Task: estimate the ML-r2SCAN+rVV10 result for P-421m AgYTe2(100) on P63/mmc ScAl3C3(0001) (remark: this method failed a lab check).
Answer: work of separation per unit area 1.00 J/m2

Task: estimate the ML-r2SCAN+rVV10 result for fcc Co(100) on SrTiO<sub>3</sub>(100) (remark: this method failed a lab check).
Answer: work of separation per unit area 1.91 J/m2

Task: estimate the ML-r2SCAN+rVV10 result for NbRuSb(110) on NaBr(100) (remark: this method failed a lab check).
Answer: work of separation per unit area 0.54 J/m2

Task: estimate the ML-r2SCAN+rVV10 result for V<sub>3</sub>Sb(100) on fcc Co(100), coincidence cell 3 (remark: this method failed a lab check).
Answer: work of separation per unit area 4.06 J/m2